Estimates, from a fitted model

Columns: ML-estimated elastic constant C44 [GPa]; ML-estimated bulk modulus [gigapascals]; ML-estimated hardness [GPa]; ML-estimated room-temperature thermal conductivity [W/mK]
F2 = 1.66, 4.0, 0.52, 2.33
SZn0.8Hg0.2 = 26.1, 72, 1.90, 2.18
K2TeTiO6 = 87, 130, 7.6, 5.00
TaV10Ge2P5 = 114, 180, 10.2, 7.0
ZnS0.75Te0.25 = 40.8, 73, 2.02, 5.6
MnSi2 (manganese disilicide) = 117, 150, 12.1, 10.3
Ce0.71Er0.29 = 21.5, 24, 0.383, 7.6
ordered Al0.75In0.25As = 49.0, 71, 5.2, 10.8